At the ML-r2SCAN level, Na2HgPb (space group No. 63) shows an estimated VBM–CBM gap of 0.00 eV.
According to ML-r2SCAN, Ca2AuN (space group No. 160) has an electron band mass of 0.255 m0.
According to ML-r²SCAN with HSE06 band edges, an O_i center in Ca2CdO3 (space group No. 15) (growth conditions most conducive to defect formation) (remark: further charges may be stable) has a formation energy (EF = Eg/2) of 2.12 eV.
At the ML-r²SCAN+U level, Ba2Mn2Cr2P2O13 (space group No. 5) shows an electron band mass of 7.2 m0.
According to ML-r²SCAN on a learned potential's paths, Si migration by the vacancy mechanism in MgAl2SiO6 (space group R3) (charge: 2, path: the easiest) has a migration barrier Em of 2.95 eV.
According to ML-r2SCAN, GaCoSn2Pd12Pt6 (space group R3m) has a formation enthalpy of -0.26 eV/atom.
According to ML-r²SCAN and r²SCAN+rVV10, Tl4Ta2S11 (space group No. 1) has an ε(0) of 18.9.
At the ML-r²SCAN with hybrid band edges level, a film of amorphous LaO1.29N0.14 on Si (remark: a learned potential made the glass; this method failed a lab check) shows a conduction band offset (La1O1.29N0.14 relative to Si) of 1.31 eV.
According to ML-r2SCAN, Fe on top of F-terminated diamond (100) has an areal energy density of the interface of 0.27 J/m^2.
At the ML-r²SCAN+rVV10 level, Sn (100)/Ni2Si (101) (Co2Si type) (remark: this method failed a lab check) shows an ideal work of separation of 2.17 J/m^2.
According to ML-HSE06, lanthanum hafnate (space group No. 15) (remark: without LO-TO splitting) has a maximum zone-center phonon frequency (no LO-TO splitting) of 794 cm-1.
At the ML-r²SCAN+rVV10 with HSE06 band edges level, TiN (001)/ZrO2 (001) (baddeleyite structure) shows an n-SBH of 0.87 eV.
At the ML-r2SCAN level, Ti2GaMoPt18Rh2 (space group P4/mmm) shows a plasma frequency ωp of 3.32 eV.
According to ML-r²SCAN+rVV10, orthorhombic YSi (001) on top of tetragonal CuGaSe2 (110) (remark: this method failed a lab check) has an ideal work of separation of 1.39 J/m^2.
At the ML-r²SCAN+rVV10 with HSE06 band edges level, cubic BaZrO3 (110)/half-Heusler LiAlGe (110) shows a barrier height for holes going from BaZrO3 to LiAlGe of -4.33 eV.
At the ML-r²SCAN+rVV10 level, Ca2AgP (space group No. 166) shows a B0 of 38.7 GPa.
At the ML-HSE06 + spin-orbit coupling level, the junction between GaP1−xSbx (x = 0.0625) and AlxGa1−xP (x = 0.8125), (001) orientation, at the in-plane lattice constant of GaP (remark: this method failed a lab check) shows a barrier height for electrons going from GaP0.9375Sb0.0625 to Al0.8125Ga0.1875P of -0.44 eV.
According to ML-PBEsol, Be2InCr3Se8 (space group No. 13) has an estimated VBM–CBM gap of 0.30 eV.
According to ML-r²SCAN with HSE06 band edges, NiSb on top of InAlAs2 (110) (remark: this method failed a lab check) has an n-SBH of 0.62 eV.
At the ML-HSE06 + spin-orbit coupling level, the junction between AlxGa1−xN (x = 0.9375) and In0.125Al0.4375Ga0.4375N, (10−10) orientation, at the in-plane lattice constant of GaN (remark: this method failed a lab check) shows a barrier height for holes going from Al0.9375Ga0.0625N to In0.125Al0.4375Ga0.4375N of -0.40 eV.
According to ML-r²SCAN+rVV10, Ga (010)/TiSi2 (010) (C54 structure) (remark: this method failed a lab check) has an ideal work of separation of 2.12 J/m^2.
At the ML-r2SCAN level, melt-quenched amorphous WO3-Ta2O5-SiO2 (molar ratio 88.9:5.8:5.3) (remark: a learned potential made the glass) shows a zero-frequency dielectric constant of 11.9.
At the ML-r2SCAN level, NiB on top of AlGaSb2 (001) shows an areal energy density of the interface of 0.63 J/m^2.
At the ML-r²SCAN+rVV10 level, Hg5SeS4(10-10) (space group No. 156) shows a WF of 5.37 eV.